{"formula": "YHf2As4", "sg": "Immm", "xc": "ML-r2SCAN", "vF,rms [×10⁵ m/s]": 6.48}
{"formula": "HgSc6Se3S2", "sg": "C2/m, #12", "xc": "ML-r2SCAN", "vF,rms [×10⁵ m/s]": 4.03}
{"formula": "Eu5Nb4NiRh5", "sg": "I4/mmm, #139", "xc": "ML-r2SCAN", "vF,rms [×10⁵ m/s]": 1.84}
{"formula": "HfZrAl16Co8", "sg": "P-1, #2", "xc": "ML-r2SCAN", "vF,rms [×10⁵ m/s]": 2.76}
{"formula": "MnTiAl4", "sg": "P4/mmm, #123", "xc": "ML-r2SCAN", "vF,rms [×10⁵ m/s]": 4.07}
{"formula": "Sc7Fe6Ga", "sg": "P-1", "xc": "ML-r2SCAN", "vF,rms [×10⁵ m/s]": 1.94}
{"formula": "Ca2Mn2Ge2N", "sg": "C2/m, #12", "xc": "ML-r2SCAN", "vF,rms [×10⁵ m/s]": 3.41}
{"formula": "La2Pd2Al", "sg": "Immm, #71", "xc": "ML-r2SCAN", "vF,rms [×10⁵ m/s]": 4.18}